Values estimated by a neural network for materials that may not exist (not first-principles results).

With ML-r²SCAN, we obtain for orthorhombic Y2Co5Si4 in Fmmm a formation energy with spin-orbit coupling of -0.57 eV/atom.

With ML-r²SCAN, we obtain for rhombohedral Ba6IrPtAg2 in R3 a formation energy with spin-orbit coupling of -0.30 eV/atom.

With ML-r²SCAN, we obtain for cubic ReRuSi2 in Fm-3m a formation energy with spin-orbit coupling of -0.37 eV/atom.

Calculations on tetragonal Mg9In2Ge in P4/mmm with ML-r²SCAN yield a formation energy with spin-orbit coupling of -0.10 eV/atom.